Values estimated by a neural network for materials that may not exist (not first-principles results):

Calculations on intermetallic Mn2RhCo (space group R3m, rhombohedral) with ML-r2SCAN yield an αs (opaque sample) of 40 %.
Calculations on K3Ho5Sc5Fe2Bi3 (space group C2/m, monoclinic) with ML-r2SCAN+rVV10 (remark: 4f moments left out) yield a largest atomic magnetic moment of 2.0 μ_B.
With ML-r2SCAN, we obtain for Ag2InGaSeS3 (space group P1) a DOS effective mass m*_DOS (holes) of 1.2 m_0.
Calculations on the (10-1) face of copper cadmium oxide (CuCdO2) (space group C2/m, monoclinic) with ML-r2SCAN yield an offset of occupied surface levels above the VB edge of 0.17 eV.
With ML-r2SCAN+rVV10 shifted to the HSE06 gap, we obtain for C17H17NO4Ca (space group C2, monoclinic) a refractive index in the long-wavelength limit of 1.7.
With ML-r2SCAN, we obtain for ZrCoSi (space group Pnma) a second-order elastic constant C12 of 107 GPa.
With ML-r2SCAN, we obtain for intermetallic Hf2Rh3Al (space group P4/mmm, tetragonal) a hyperbolic bandwidth of 0.00 eV.
With ML-HSE06, we obtain for strontium cyanate (space group R-3c, rhombohedral) a below-gap reflectance of 0.066.
Calculations on iron vanadium sulfide (FeV2S6) (space group Cm, monoclinic) with ML-r2SCAN + SOC yield a spin splitting of the conduction band of 1 meV.
With ML-r2SCAN, we obtain for intermetallic Rh5OsGa6 (space group P312, trigonal) a volumetric mass density of 11 g/cm^3.
Calculations on intermetallic HfNi4Ga3 (space group Pmmn, orthorhombic) with ML-r2SCAN yield a longitudinal wave speed cL of 5.0 km/s.
Calculations on LaNbO4 (space group P2/c) with ML-r2SCAN yield a predicted dE_g/d ln V of -0.9 eV.
Calculations on actinium zinc cobalt oxide (Ac2ZnCoO6) (space group R-3, rhombohedral) with ML-r2SCAN+U shifted to the HSE06 gap yield an ordinary-ray index of refraction at a wavelength of 589 nm of 2.9.
Calculations on nickel copper telluride (NiCuTe4) (space group P2/m, monoclinic) with ML-r2SCAN yield a second-order elastic constant C13 of 32 GPa.
Calculations on intermetallic Sr2ZrZn6 (space group P-3m1, trigonal) with ML-r2SCAN yield a ρ0λ product of 20 ×10⁻¹⁶ Ω m².
With ML-HSE06, we obtain for BaGaVO5 (space group P-1) a predicted Eg^SOC of 4.6 eV.
Calculations on barium calcium antimonide (BaCa2Sb2) (space group P-3m1, trigonal) with ML-r2SCAN+rVV10 shifted to the HSE06 gap yield an ideal PCE at 0.5 μm absorber thickness (direct transitions only) of 16 %.
With ML-r2SCAN, we obtain for ZnGe2P2 (space group P2, monoclinic) an upper limit of the phonon spectrum of 395 cm-1.
Calculations on Sr2SnZn2 (space group Cmmm) with ML-r2SCAN yield a mean interband ε″ (800–2500 nm) of 22.
Calculations on calcium palladium copper phosphide (Ca2PdCu4P3) (space group P-4m2, tetragonal) with ML-r2SCAN yield an optical reflectivity R at 450 nm of 41 %.
With ML-r2SCAN + SOC, we obtain for NaTl3(TeO4)2 (space group C2, monoclinic) a spin splitting ΔEVB of 1.9 meV.
Calculations on intermetallic Ti11Ni9Pt4 (space group C2/c, monoclinic) with ML-r2SCAN yield a universal elastic anisotropy index of 0.5.
Calculations on Na2TlSbCl6 (space group R3) with ML-r2SCAN+rVV10 shifted to the HSE06 gap yield an α at 589 nm (direct transitions only) of 0 per μm.
With ML-r2SCAN+rVV10, we obtain for Li6La2Np3USe12 (space group R3m, rhombohedral) a mean atomic volume of 25 Å^3/atom.
Calculations on titanium manganese rhodium germanide (TiMnRhGe) (space group F-43m, cubic) with ML-r2SCAN yield an electron polaron binding energy of 12 meV.
Calculations on intermetallic RuCu2Au (space group I4/mmm, tetragonal) with ML-r2SCAN yield a ratio of bulk modulus to shear modulus of 3.1.
With ML-r2SCAN, we obtain for BaMg3Ni6 (space group Cmce) a volume-specific absorption cross-section σ_abs/V of a small sphere in H₂O (400–700 nm) of 19 μm²/μm³.
With ML-r2SCAN, we obtain for barium tungsten phosphide (Ba2W3P3) (space group P-6m2, hexagonal) a product of bulk resistivity and mean free path (ρ0λ) along the optimal axis of 27 ×10⁻¹⁶ Ω m².
With ML-r2SCAN+rVV10, we obtain for amorphous Bi73Nb16B11 oxide (remark: a learned potential made the glass) an average coordination number of the cations of 5.2.
With ML-r2SCAN shifted to the HSE06 gap, we obtain for CaZnCr2O8 (space group R-3) a refractive index along the c axis at 589 nm of 2.3.
With ML-r2SCAN+rVV10, we obtain for sodium bismuth cadmium sulfide (NaBiCdS3) (space group Cmcm, orthorhombic) a longitudinal wave speed cL of 3.6 km/s.
Calculations on Ra7SrMo8N14O11 (space group C2221) with ML-r2SCAN yield a pressure coefficient of the band gap dE_g/dP of -7 meV/GPa.